{"formula": "SrSnAuO4", "sg": "C2/c", "xc": "ML-HSE06", "predicted band gap [eV]": 1.88}
{"formula": "cubic CaLa₂Eu₂Mg₇", "sg": "F4̄3m, no. 216", "xc": "ML-HSE06", "predicted band gap [eV]": 0.00}
{"formula": "TiV3S4", "sg": "P-3m1", "xc": "ML-HSE06", "predicted band gap [eV]": 0.55}
{"formula": "monoclinic Ca₂Ru₂Ge", "sg": "C2/c, no. 15", "xc": "ML-HSE06", "predicted band gap [eV]": 0.00}
{"formula": "BaAlAsTe", "sg": "Pca21", "xc": "ML-HSE06", "predicted band gap [eV]": 1.77}
{"formula": "RaGe2Te3Se2", "sg": "C2/m", "xc": "ML-HSE06", "predicted band gap [eV]": 1.31}
{"formula": "orthorhombic Al₆N", "sg": "Immm, no. 71", "xc": "ML-HSE06", "predicted band gap [eV]": 0.00}
{"formula": "trigonal Sr₃Hf₂TiO₉", "sg": "P3̄m1, no. 164", "xc": "ML-HSE06", "predicted band gap [eV]": 4.37}
{"formula": "triclinic Sb₁₆Se₂₁S₃", "sg": "P1̄, no. 2", "xc": "ML-HSE06", "predicted band gap [eV]": 1.45}
{"formula": "rhombohedral ReC₂O₂Br₂", "sg": "R3̄, no. 148", "xc": "ML-HSE06", "predicted band gap [eV]": 2.64}
{"formula": "hexagonal Cs₂GeBr₆", "sg": "P6̄, no. 174", "xc": "ML-HSE06", "predicted band gap [eV]": 2.08}
{"formula": "orthorhombic Ca₂BeP₂", "sg": "Cmc2₁, no. 36", "xc": "ML-HSE06", "predicted band gap [eV]": 1.33}
{"formula": "triclinic Ca₃PO₂N₂H", "sg": "P1̄, no. 2", "xc": "ML-HSE06", "predicted band gap [eV]": 4.83}
{"formula": "cubic TmLuSi₂O₇", "sg": "F4̄3m, no. 216", "xc": "ML-HSE06", "remark": "4f levels left out", "predicted band gap [eV]": 6.28}
{"formula": "tetragonal K₄LiSb₅", "sg": "I4/mmm, no. 139", "xc": "ML-HSE06", "predicted band gap [eV]": 0.77}
{"formula": "monoclinic Sc₄Te₂SbS", "sg": "P2/m, no. 10", "xc": "ML-HSE06", "predicted band gap [eV]": 0.00}
{"formula": "monoclinic K₅LiBr₆", "sg": "C2/m, no. 12", "xc": "ML-HSE06", "predicted band gap [eV]": 5.65}
{"formula": "orthorhombic Mg₁₁Hg₄GeSe₁₆", "sg": "C222, no. 21", "xc": "ML-GW (G0W0 from r²SCAN)", "predicted band gap [eV]": 1.48}
{"formula": "orthorhombic La₁₃GeBi₈Se₄", "sg": "Fdd2, no. 43", "xc": "ML-HSE06", "predicted band gap [eV]": 0.00}
{"formula": "trigonal MgNp₂Tl₃Pt₃F₂₀", "sg": "P3, no. 143", "xc": "ML-HSE06", "predicted band gap [eV]": 2.64}
{"formula": "tetragonal SrZn₃Ga₆AgSeCl₁₃", "sg": "P4̄2m, no. 111", "xc": "ML-HSE06", "predicted band gap [eV]": 3.19}
{"formula": "orthorhombic Ag₂GaSb", "sg": "Pmmn, no. 59", "xc": "ML-HSE06", "predicted band gap [eV]": 0.00}
{"formula": "Y6PdBr10", "sg": "P-1", "xc": "ML-HSE06", "predicted band gap [eV]": 0.79}
{"formula": "monoclinic MgGa₁₁Pu₃O₂₄", "sg": "Cm, no. 8", "xc": "ML-HSE06", "predicted band gap [eV]": 2.84}
{"formula": "LiAu3TiTe4", "sg": "P-43m", "xc": "ML-HSE06", "predicted band gap [eV]": 1.55}
{"formula": "monoclinic KPrZrCu₂P₄O₁₇", "sg": "C2/c, no. 15", "xc": "ML-HSE06", "remark": "4f levels left out", "predicted band gap [eV]": 2.67}
{"formula": "orthorhombic MnV₄O₅", "sg": "Cmc2₁, no. 36", "xc": "ML-HSE06", "predicted band gap [eV]": 2.36}
{"formula": "trigonal BaMnSc₂S₅", "sg": "P3m1, no. 156", "xc": "ML-HSE06", "predicted band gap [eV]": 2.06}
{"formula": "orthorhombic Sc₈Ti₄In₃Ga₃N₆", "sg": "Cmmm, no. 65", "xc": "ML-HSE06", "predicted band gap [eV]": 0.00}
{"formula": "monoclinic AlIn₂H₁₈C₁₅S₂₄", "sg": "P2₁/c, no. 14", "xc": "ML-HSE06", "predicted band gap [eV]": 0.58}
{"formula": "monoclinic Ba₂PuO₅", "sg": "C2/c, no. 15", "xc": "ML-HSE06", "predicted band gap [eV]": 2.87}
{"formula": "monoclinic BiMnSbS₄", "sg": "P2₁, no. 4", "xc": "ML-HSE06", "predicted band gap [eV]": 1.97}